Surrogate-model predictions

crystal; functional; remark; W_sep [J m-2]
P42/mnm RuO2(101) on Im-3m Mo(110); estimated r²SCAN+rVV10; -; 4.48
aluminum(001)/rhombohedral oxyfluoride-structured yttrium oxyfluoride (0001) interface; estimated r²SCAN+rVV10; this method failed a lab check: a work of adhesion's change between two substrates; 0.28
LaRh2(110)/TiTc(110) stack; estimated r²SCAN+rVV10; -; 3.94
hafnium digermanide (010)/Nb3Si2(111) stack; estimated r²SCAN+rVV10; -; 3.23
barium(110)/titanium dioxide (110) (rutile type) interface; estimated r²SCAN+rVV10; this method failed a lab check: a work of adhesion's change between two substrates; 2.01
Fd-3m LaPt2(110) on Pm-3m PaIr3(100); estimated r²SCAN+rVV10; -; 3.71
Sc5Ge3(10-11)/copper dialuminide (101) stack; estimated r²SCAN+rVV10; -; 2.59
Im-3m Li(110) on Pm-3m TbHg(111); estimated r²SCAN+rVV10; -; 1.5
CuAu(101)/γ-LiAlO2-structured lithium aluminate (100) interface; estimated r²SCAN+rVV10; this method failed a lab check: a work of adhesion's change between two substrates; 0.54
PrSF(001)/strontium sulfide (100) stack; estimated r²SCAN+rVV10; -; 0.38
FeNi3(100)/CoPt(001) stack; estimated r²SCAN+rVV10; -; 4.81
tantalum nitride (10-11) [P-62m]/strontium oxide (100) stack; estimated r²SCAN+rVV10; this method failed a lab check: work of separation; 1.28
I41/amd Sn(110) on R-3m LiPb(11-20); estimated r²SCAN+rVV10; -; 0.89
AuSn(10-11)/thorium diselenide (100) stack; estimated r²SCAN+rVV10; this method failed a lab check: work of separation; 0.57
Ca(001) on ZrN(001) (rock salt structure); estimated r²SCAN+rVV10; this method has passed no lab check, and failed one on pairs that react; 1.3
indium phosphide (110)/cubic germanium telluride (110) stack; estimated r²SCAN+rVV10; -; 0.82